Predictions of a model fitted to DFT:

Calculations on monoclinic C12H24N2O2 (space group P2_1/c) with ML-r2SCAN+rVV10 yield a conduction-band effective mass of 4 m_0.
With ML-r2SCAN+U, we obtain for Mg3MnO4 (space group Pmmm) a conduction-band effective mass of 0.4 m_0.
With ML-r2SCAN+U, we obtain for monoclinic Ba2TaWO6 (space group P2_1/m) a conduction-band effective mass of 0.9 m_0.
With ML-r2SCAN meta-GGA, we obtain for tetragonal NaZn2AmF8 (space group I422) a conduction-band effective mass of 28 m_0.
With ML-r2SCAN+rVV10, we obtain for cubic K6PbI8 (space group Fm-3m) a conduction-band effective mass of 0.7 m_0.
Calculations on ZnCoPdO4 (space group P2/c) with ML-r2SCAN meta-GGA yield a conduction-band effective mass of 1.0 m_0.
With ML-r2SCAN+rVV10, we obtain for triclinic Si22H30MgO10 (space group P-1) a conduction-band effective mass of 4 m_0.
With ML-r2SCAN+U, we obtain for monoclinic Yb7Ce7GeWCl40 (space group P2_1/m) a conduction-band effective mass of 26 m_0.